monolayer PbI2 on ZrSiSe / ML-r²SCAN+rVV10 with HSE06 band edges (remark: this method failed a lab check) / electron barrier: 0.70 eV
Pnma SrH2(100) grown on I-42d CuInS2(101) / ML-r²SCAN+rVV10 with HSE06 band edges / valence offset (film less substrate): -1.15 eV
amorphous Al2Ca2O5/1L-MoS2 insulator-semiconductor interface / ML-r²SCAN with hybrid band edges (remark: a learned potential made the glass; this method failed a lab check) / electron barrier: 3.32 eV
cubic Hf4Sc9NbNi2Pt (F-43m) / ML-r2SCAN / predicted band gap: 0.00 eV